Surrogate-model predictions

1. tungstenite (WS2) (P63/mmc), Mn_i interstitial beside an aluminum atom occupying a tungsten site: ML-HSE06 binding energy with the Fermi level at mid-gap 2.65 eV
2. monoclinic Ga2O3, first-neighbour pair formed by one Na atom in an interstitial position and the C interstitial: surrogate HSE06 binding energy with the Fermi level at the host's own trapped hole's level -0.52 eV
3. monoclinic ZrO2 (P21/c), one Na atom in place of a host Zr atom next to the Nb-on-Zr substitution: ML-estimated HSE06 complex binding energy with E_F at mid-gap 0.84 eV
4. monoclinic HfO2, interstitial Fe atom [+1]: surrogate r2SCAN activation energy for migration 2.86 eV
5. α-Al2O3 (R-3c), Be_Al-F_O pair: ML-predicted HSE06 pair binding energy at total charge +1 0.49 eV
6. ZnTe (F-43m), Sb on the Zn site paired with a Co_i interstitial: ML-estimated HSE06 (remark: shallow levels aren't counted) charge transition level (+1/0) below the conduction band minimum 1.29 eV
7. wurtzite AlN (P63mc), nearest-neighbour configuration of the P-on-Al substitution and the Sc-on-Al substitution: ML-estimated HSE06 fixed-charge binding energy for P_Al(+2) + Sc_Al(0) → P_Al–Sc_Al(+2) 0.13 eV
8. anatase TiO2, substitutional Se on the O site directly beside one Sc atom in place of a host Ti atom: surrogate HSE06 (remark: shallow levels aren't counted) transition level above valence band (+7/+5) 1.02 eV